Sc₅Co₄Cu intermetallic (space group P4/mmm) was studied in ML-DFT (r2SCAN), where its predicted energy band gap equals 0.00 eV.

Within ML-hybrid DFT (HSE06), HgAu2SiTeS3 (space group Cm) is found to have a predicted energy band gap of 0.97 eV.